Estimated by a model fitted to DFT

baddeleyite-type HfO2, interstitial Fe atom as a nearest neighbour of S at a site normally held by O | ML-predicted HSE06 | energy gain upon S_O(+4) + Fe_i(+4) → S_O–Fe_i(+8) -2.46 eV